Machine-learning estimates, not calculations

ML-r2SCAN+rVV10 run on Pm3̄m ZrRu (100) covered by Pm3̄m Cu₃Au (100) finished: separation work = 3.7 J m-2
ML-r2SCAN+rVV10 run on Mo (110)/TaN-terminated ε-TaN-structured TaN (0001) (remark: this method has passed no lab check, and failed one on pairs that react) finished: ideal work of separation (W_sep) = 3.8 J m-2